Learned estimates of DFT results:

With ML-r2SCAN, we obtain for S in Al at 750 K a free energy of solute segregation to grain boundaries of -1.03 eV. With ML-r2SCAN, we obtain for As solute in Al at 900 K a free energy of solute segregation to grain boundaries of -0.46 eV. Calculations on Au solute in Ru at 600 K with ML-r2SCAN yield a free energy of solute segregation to grain boundaries of -0.70 eV. With ML-r2SCAN, we obtain for Co solute in Pd at 500 K a free energy of solute segregation to grain boundaries of -0.17 eV.